Estimates for ideal, clean interfaces

* Li(110) on ZrO2(−111) (baddeleyite structure): surrogate r2SCAN+rVV10 (remark: this method failed a lab check: a work of adhesion's change between two substrates) work of separation 1.3 J/m²
* LiYF4(112) (scheelite structure)–Y(0001) interface: surrogate r2SCAN+rVV10 (remark: this method failed a lab check: a work of adhesion's change between two substrates) work of separation 0.9 J/m²
* Cmcm VB(001) on R-3m Ba3Nb2O8(01-12): surrogate r2SCAN+rVV10 (remark: this method failed a lab check: work of separation) work of separation 1.3 J/m²
* P4/mmm TiAlN2(001) [rock salt (100)] on Pa-3 CuS2(100): surrogate r2SCAN+rVV10 work of separation 2 J/m²
* Nb5Si3(110)/Mo5Si3(110) interface: surrogate r2SCAN+rVV10 work of separation 5.7 J/m²
* DyCl3(001)/PrOI(001) interface: surrogate r2SCAN+rVV10 work of separation 0.3 J/m²
* TiAl(101)/Cr3C2(001) interface: surrogate r2SCAN+rVV10 work of separation 4.3 J/m²
* HfB2(11-20)/WO3(001) interface: surrogate r2SCAN+rVV10 (remark: this method failed a lab check: work of separation) work of separation 2.4 J/m²
* V(111)/LiOH(001) interface: surrogate r2SCAN+rVV10 (remark: this method failed a lab check: work of separation) work of separation 1.1 J/m²
* P-3m1 Ta2C(0001) on Fm-3m ScB12(111): surrogate r2SCAN+rVV10 work of separation 8.2 J/m²
* Fm-3m LaMg3(110) on P21/c Pd7Se2(10-1): surrogate r2SCAN+rVV10 work of separation 3.3 J/m²
* P6/mmm LaGa2(10-12) on Pm-3m Ti3AlC(110): surrogate r2SCAN+rVV10 work of separation 3 J/m²
* Fm-3m ScSe(100) on P-31c Ti6O(10-10): surrogate r2SCAN+rVV10 work of separation 1.8 J/m²
* P4/mmm MnPd(101) on Fm-3m Au(100): surrogate r2SCAN+rVV10 work of separation 2.9 J/m²
* Au(110)/Pb2ZrTiO6(110) [perovskite (100)] interface: surrogate r2SCAN+rVV10 (remark: this method failed a lab check: work of separation) work of separation 1 J/m²
* Be(0001)/Co2Al9(101) interface: surrogate r2SCAN+rVV10 work of separation 2.8 J/m²
* CaZnF4(001)/Bi2Te3(0001) interface: surrogate r2SCAN+rVV10 work of separation 0.3 J/m²
* LaCd(100)/Nd2O2Se(01-11) interface: surrogate r2SCAN+rVV10 (remark: this method failed a lab check: work of separation) work of separation 1.4 J/m²
* P63/mmc Zr2InN(0001) on Pm-3m AuZn(100): surrogate r2SCAN+rVV10 work of separation 3.5 J/m²
* Mg(0001)/LaSb(100) interface: surrogate r2SCAN+rVV10 work of separation 0.9 J/m²
* CoSn2(110)/Nb5N6(0001) interface: surrogate r2SCAN+rVV10 work of separation 2.6 J/m²
* BaNb7O9(001)/Ag2F(10-10) interface: surrogate r2SCAN+rVV10 work of separation 1.7 J/m²
* TiW(111) [bcc (111)]/NdSb(100) interface: surrogate r2SCAN+rVV10 work of separation 2.4 J/m²
* P63mc CdS(10-10) on F-43m InAs(100): surrogate r2SCAN+rVV10 work of separation 0.6 J/m²